Estimated by a model fitted to DFT

surrogate HSE06 run on InGaZnO₄ [No. 10], rhenium substitutional on indium paired with a zirconium substitutional on gallium (Re(In)–Zr(Ga)), compositionally ordered alloy (remark: shallow levels aren't counted) finished: transition level above valence band (+4/+3) = 1.45 eV
ML-HSE06 run on h-BN [No. 194], aluminum substitutional on boron paired with lithium at an interstitial site (Al(B)–Liᵢ) (remark: shallow levels aren't counted) finished: transition level above valence band (+1/-1) = 3.75 eV
ML-estimated HSE06 run on β-Ga2O3 [C2/m], F on O's site next to Sr on Ga's site (remark: shallow levels aren't counted) finished: transition level above valence band (+1/0) = 0.57 eV
estimated HSE06 run on HfO2 [Pca21], F on O's site next to La on Hf's site (remark: shallow levels aren't counted) finished: transition level above valence band (0/-2) = 5.49 eV
surrogate HSE06 run on zinc blende SiGe, fluorine at an interstitial site paired with nitrogen at an interstitial site (Fᵢ–Nᵢ), compositionally ordered alloy (remark: shallow levels aren't counted) finished: transition level above valence band (0/-2) = 0.98 eV
estimated HSE06 run on 4H-SiC [P63mc], Cl on C's site next to interstitial Co (remark: shallow levels aren't counted) finished: transition level above valence band (+4/+3) = 0.78 eV
estimated HSE06 run on HfZrO₄ [No. 7], carbon substitutional on oxygen paired with lithium at an interstitial site (C(O)–Liᵢ), compositionally ordered alloy (remark: shallow levels aren't counted) finished: transition level above valence band (+1/-1) = 2.91 eV
estimated HSE06 run on diamond-cubic Ge, substitutional sulfur atom paired with manganese at an interstitial site (S(Ge)–Mnᵢ) (remark: shallow levels aren't counted) finished: transition level above valence band (+1/0) = 0.72 eV
surrogate HSE06 run on alpha-GaN, niobium substitutional on gallium paired with hydrogen at an interstitial site (Nb(Ga)–Hᵢ) (remark: shallow levels aren't counted) finished: transition level above valence band (+3/+1) = 1.54 eV
ML-predicted HSE06 run on α-quartz SiO2 [P3221], Br on O's site next to F on O's site (remark: shallow levels aren't counted) finished: transition level above valence band (+2/0) = 3.68 eV
estimated HSE06 run on zinc blende GaAs, fluorine substitutional on arsenic paired with gallium on the arsenic site (F(As)–Ga(As)) (remark: shallow levels aren't counted) finished: transition level above valence band (0/-2) = 1.16 eV
ML-HSE06 run on w-AlN, beryllium substitutional on aluminum paired with a molybdenum substitutional on aluminum (Be(Al)–Mo(Al)) (remark: shallow levels aren't counted) finished: transition level above valence band (+2/+1) = 1.5 eV
ML-predicted HSE06 run on tetragonal GeO₂, titanium substitutional on germanium paired with a germanium self-interstitial (Ti(Ge)–Geᵢ) (remark: shallow levels aren't counted) finished: transition level above valence band (+2/0) = 3.54 eV
ML-HSE06 run on hexagonal La₂O₃, potassium substitutional on lanthanum paired with lithium at an interstitial site (K(La)–Liᵢ) (remark: shallow levels aren't counted) finished: transition level above valence band (-1/-2) = 5.25 eV
ML-HSE06 run on cubic In₂O₃, beryllium substitutional on indium paired with an iron substitutional on indium (Be(In)–Fe(In)) (remark: shallow levels aren't counted) finished: transition level above valence band (+1/0) = 0.92 eV
surrogate HSE06 run on wurtzite BeO, rhenium substitutional on beryllium paired with an antimony substitutional on beryllium (Re(Be)–Sb(Be)) (remark: shallow levels aren't counted) finished: transition level above valence band (+2/+1) = 5.21 eV